Estimates, from a fitted model

# ML-estimated energy gap [electron volts]; ML-estimated heat conductivity [W/(m K)]; ML-estimated melting temperature [kelvin]
Ca3Ga2N4 (P21/c) = 2.9 4.48 1724
K2.97N0.03P (P63/mmc) = 1.1 1.24 954
Cs2HgS2(H2O)2 = 3.0 0.64 618
Zn1.65Cd1.35P2 = 1.0 2.18 1175
ZrPd3S8 = 1.1 8.8 1163
Cs2WO3.38Cl2.62 = 3.9 0.81 718
RbBa2Nb3O10 = 3.3 1.64 1703
Pd0.6Zn0.4S = 1.4 5.4 1339